Output of a DFT surrogate for materials that may not exist (not simulated directly)

Sc₂Rh₂In (#71), (110) face
functional: ML-DFT (r2SCAN)
work function: 3.86 eV